Output of a DFT surrogate for materials that may not exist (not calculations).

| crystal | method | remark | unrelaxed work of separation [J/m²] |
|---|---|---|---|
| Ca3Pt on amorphous HfO2 with 2 O/nm² between them | ML-r²SCAN | a learned potential made the glass | 2.87 |
| Ti3Pd/a-HfO2 stack | ML-r²SCAN | a learned potential made the glass | 3.66 |
| Pt3Ni on amorphous SiO2 | ML-r²SCAN | a learned potential made the glass | 0.53 |
| crystalline PbC/a-ZrO2 stack, with 4.5 O/nm² at the interface | ML-r²SCAN | a learned potential made the glass | 2.49 |
| CuHf on amorphous Al2O3 | ML-r²SCAN | a learned potential made the glass | 2.91 |
| Co3Ir on amorphous HfSiO4 | ML-r²SCAN | a learned potential made the glass | 1.23 |
| GaV on amorphous ZrO2 | ML-r²SCAN | a learned potential made the glass | 1.13 |
| Pd/a-Al2O3 stack, with 2 O/nm² at the interface | ML-r²SCAN | a learned potential made the glass | 1.44 |
| crystalline RuTc/a-HfO2 stack | ML-r²SCAN | a learned potential made the glass | 1.90 |
| Cd on amorphous SiO2 | ML-r²SCAN | a learned potential made the glass | 0.07 |
| Nb3Pb on amorphous ZrO2 | ML-r²SCAN | a learned potential made the glass | 1.16 |
| Hf3Cu on amorphous ZrO2 with 7 O/nm² between them | ML-r²SCAN | a learned potential made the glass | 3.74 |
| Pt3Ca/a-HfO2 stack | ML-r²SCAN | a learned potential made the glass | 2.40 |
| PtPb/a-ZrO2 stack, with 7 O/nm² at the interface | ML-r²SCAN | a learned potential made the glass | 2.18 |
| crystalline Ru3Pt/a-HfSiO4 stack | ML-r²SCAN | a learned potential made the glass | 0.86 |
| crystalline HfAlN2/a-ZrO2 stack, with 7 O/nm² at the interface | ML-r²SCAN | a learned potential made the glass | 5.48 |
| LuAl/a-HfO2 stack, with 7 O/nm² at the interface | ML-r²SCAN | a learned potential made the glass | 3.64 |
| Mg3Sc/a-HfO2 stack | ML-r²SCAN | a learned potential made the glass | 2.31 |
| Y3Fe on amorphous HfO2 | ML-r²SCAN | a learned potential made the glass | 3.56 |
| Sc3W/a-HfSiO4 stack | ML-r²SCAN | a learned potential made the glass | 3.33 |
| Ba3Mn/a-ZrO2 stack | ML-r²SCAN | a learned potential made the glass | 2.94 |
| Ca3Zn/a-SiO2 stack | ML-r²SCAN | a learned potential made the glass | 2.97 |
| crystalline Sn/a-ZrO2 stack, with 7 O/nm² at the interface | ML-r²SCAN | a learned potential made the glass | 2.75 |
| Pb3Ba/a-SiO2 stack | ML-r²SCAN | a learned potential made the glass | 1.03 |
| Pb3Ta/a-ZrO2 stack | ML-r²SCAN | a learned potential made the glass | 0.37 |
| NbTc/a-HfSiO4 stack, with 2 O/nm² at the interface | ML-r²SCAN | a learned potential made the glass | 1.93 |
| crystalline W3TiN4/a-SiO2 stack | ML-r²SCAN | a learned potential made the glass | 0.68 |
| crystalline W3Mo/a-SiO2 stack | ML-r²SCAN | a learned potential made the glass | 1.69 |
| crystalline Zr3WN4/a-SiO2 stack | ML-r²SCAN | a learned potential made the glass | 0.76 |
| crystalline Ni3Mo on amorphous SiO2 | ML-r²SCAN | a learned potential made the glass | 1.10 |
| Pb3Mg/a-ZrO2 stack | ML-r²SCAN | a learned potential made the glass | 1.07 |
| crystalline Tc/a-HfO2 stack, with 7 O/nm² at the interface | ML-r²SCAN | a learned potential made the glass | 2.21 |